Surrogate-model predictions

## HfO2 (Pca21), Mg on Hf's site next to Na on Hf's site
ML-estimated HSE06 results
association energy (energy cost of separating the pair) for neutral defects: 1.44 eV

## diamond cubic Si, pair made of interstitial Fe and interstitial Li
ML-predicted HSE06 results
association energy (energy cost of separating the pair) for neutral defects: 0.17 eV

## wurtzite AlN (P6₃mc), pair made of a Na substitutional on Al and interstitial Na
ML-HSE06 results
association energy (energy cost of separating the pair) for Na_Al[0] + Naᵢ[1+] → (Na_Al-Naᵢ)[1+]: 0.74 eV

## zinc-blende GaAs (F4̄3m), pair made of a Be substitutional on Ga and a Fe substitutional on Ga
surrogate HSE06 results
association energy (energy cost of separating the pair) for Fermi level at the valence band maximum: 0.13 eV